A fitted model's guesses for possibly hypothetical materials (not first-principles results)

[ML-HSE06+SOC] In0.25Al0.0625Ga0.6875P/AlP heterojunction grown on GaAs(001) (remark: this method failed a lab check): hole barrier from the first layer into the second = 0.47 eV
[ML-HSE06+SOC] In0.0625Ga0.9375As0.0625Sb0.9375/InP heterojunction grown on InP(001) (remark: this method failed a lab check): hole barrier from the first layer into the second = 1.26 eV
[ML-HSE06+SOC] InAs0.0625P0.9375/In0.9375Ga0.0625As on GaSb(001) (remark: this method failed a lab check): hole barrier from the first layer into the second = -0.23 eV
[ML-HSE06+SOC] InGaSb (56.25% In)/InPSb (50% Sb) heterojunction grown on GaSb(001) (remark: this method failed a lab check): hole barrier from the first layer into the second = 0.49 eV
[ML-HSE06+SOC] AlGaP (75% Al)/SiSn (9.375% Sn) heterojunction grown on Hg0.1875Zn0.8125S(110) (remark: this method failed a lab check): hole barrier from the first layer into the second = -1.13 eV
[ML-HSE06+SOC] AlAs0.75P0.25/In0.25Al0.75As0.1875P0.8125 on GaAs(001) (remark: this method failed a lab check): hole barrier from the first layer into the second = 0.11 eV
[ML-HSE06+SOC] SiGe (53.125% Ge)/SiGe (87.5% Ge) heterojunction grown on Si0.96875Sn0.03125(001) (remark: this method failed a lab check): hole barrier from the first layer into the second = -0.37 eV
[ML-HSE06+SOC] InAsP (56.25% P)/AlAsSb (18.75% Sb) heterojunction grown on In0.5Al0.5As(001) (remark: this method failed a lab check): hole barrier from the first layer into the second = 0.05 eV
[ML-HSE06+SOC] In0.125Al0.375Ga0.5P/InGaP (87.5% In) heterojunction grown on GaAs(110) (remark: this method failed a lab check): hole barrier from the first layer into the second = -0.29 eV
[ML-HSE06+SOC] In0.0625Ga0.9375As0.6875Sb0.3125/GaAs heterojunction grown on In0.5625Ga0.4375P(001) (remark: this method failed a lab check): hole barrier from the first layer into the second = 0.45 eV
[ML-HSE06+SOC] InAsP (37.5% P)/AlAs heterojunction grown on GaAs(110) (remark: this method failed a lab check): hole barrier from the first layer into the second = 0.76 eV
[ML-HSE06+SOC] In0.4375Ga0.5625Sb/In0.1875Al0.375Ga0.4375Sb on GaSb(001) (remark: this method failed a lab check): hole barrier from the first layer into the second = 0.23 eV
[ML-HSE06+SOC] InGaAs (18.75% In)/Hg0.125Cd0.8125Mg0.0625S0.9375Se0.0625 heterojunction grown on GaSb(001) (remark: this method failed a lab check): hole barrier from the first layer into the second = 1.24 eV
[ML-HSE06+SOC] SiGe (25% Ge)/SiSn (9.375% Sn) heterojunction grown on Si0.5625Ge0.4375(001) (remark: this method failed a lab check): hole barrier from the first layer into the second = -0.03 eV
[ML-HSE06+SOC] GaAs0.375P0.625/AlAs on InP(001) (remark: this method failed a lab check): hole barrier from the first layer into the second = 0.46 eV
[ML-HSE06+SOC] In0.125Al0.5Ga0.375N/AlGaN (50% Al) heterojunction grown on GaN(10−10) (remark: this method failed a lab check): hole barrier from the first layer into the second = 0.08 eV